{"formula": "two-layer VIrTe₄", "xc": "ML-r²SCAN+rVV10", "remark": "this method failed a lab check", "work of separation [J/m²]": 0.413}
{"formula": "two-layer BaAsSe₃", "xc": "ML-r²SCAN+rVV10", "remark": "this method failed a lab check", "work of separation [J/m²]": 0.283}
{"formula": "two-layer BaSb₂F₁₂", "xc": "ML-r²SCAN+rVV10", "remark": "this method failed a lab check", "work of separation [J/m²]": 0.284}
{"formula": "two-layer Ta₂NiI₄", "xc": "ML-r²SCAN+rVV10", "remark": "this method failed a lab check", "work of separation [J/m²]": 0.265}